# Predictions of a model fitted to DFT

With ML-r²SCAN+rVV10, we obtain for Ag3CrLi2Se4 in P-1 (remark: without LO-TO splitting) a highest optical phonon frequency at Γ of 338 cm⁻¹. With ML-r2SCAN meta-GGA, we obtain for a Co3Ti gate electrode on Al2O3 (remark: a learned potential made the glass) an unrelaxed work of separation of 2.4 J/m2. Calculations on Sc20Sb3Te15P2 in R3m with ML-r²SCAN+rVV10 yield a formation energy of -1.4 eV atom⁻¹. With ML-r2SCAN meta-GGA, we obtain for In2TlRbS5 in Pbam an ε∞ of 6.2.